# Neural-network predictions (not first-principles results)

Within ML-r2SCAN+U, the neutral O vacancy (V_O) in Sr12Lu23BiO48 (Cm) (O-rich limit) is found to have an energy of formation of 5.22 eV.